Q: What does ML-r2SCAN give for Ca$_{4}$Ru$_{4}$Si$_{3}$ (#7)?
A: The CIE L* is 74.6.

Task: estimate the ML-r2SCAN result for NbPd5Ga4 (P4/mmm).
Answer: CIE L* 76.7